These calculated values have been blurred a little, so none is exact

| Crystal | Symmetry | Case | Functional | Remark | Result |
|---|---|---|---|---|---|
| monoclinic HfO2 | - | interstitial Li atom adjacent to La occupying one Hf site | approximate HSE06 | some electrons of La_Hf–Li_i(-1) may be the host's own; some electrons of La_Hf–Li_i(-2) may be the host's own | ε(-1/-2) − E_V 5.66 eV |
| HfZrO4 | Pc | Ta-on-Hf substitution and one Ga atom in place of a host Hf atom side by side, an ordered alloy | approximate HSE06 | - | ε(0/-1) − E_V 5.12 eV |
| 2H-MoS2 | P63/mmc | substitutional Re on the Mo site and C on the S sublattice on neighbouring sites | approximate HSE06 | - | ε(+1/0) referenced to the valence band edge -0.34 eV |
| wurtzite GaN | - | Al atom occupying a Ga site next to Mn substituting for Ga | approximate HSE06 | - | transition level above valence band (+1/0) 1.55 eV |
| corundum (Al2O3) | - | nearest-neighbour configuration of a single Ca atom replacing Al and substitutional Zr on the Al site | approximate HSE06 | - | 0/-1 charge-state transition energy above the VBM 6.58 eV |
| w-AlN | - | N vacancy beside Zn on the Al site | approximate HSE06 | - | ε(+1/0) − E_V 1.06 eV |
| α-quartz SiO2 | - | C on the O site paired with a Cu_i interstitial | approximate HSE06 | - | ε(0/-1) − E_V 5.36 eV |
| zinc-blende GaAs | F-43m | As monovacancy next to Be substituting for Ga | approximate HSE06 | - | position of the +2/0 level above the VBM 0.36 eV |
| hexagonal La2O3 | P-3m1 | complex of N in place of one O atom and an Y atom occupying a La site | approximate HSE06 | the host may rearrange around N_O–Y_La(+2) | ε(+2/0) referenced to the valence band edge 2.1 eV |
| monoclinic ZrO2 | - | Cl_O-F_O pair | approximate HSE06 | - | +4/+2 charge-state transition energy above the VBM -0.01 eV |